Properties predicted by machine learning (not calculations):

Q: What does ML-r2SCAN give for a dilute Bi impurity in A15 tungsten?
A: The heat of solution from its element is 3.9 eV.

Q: What does ML-r2SCAN give for a dilute Ga impurity in titanium (Pm-3n)?
A: The heat of solution from its element is -1.3 eV.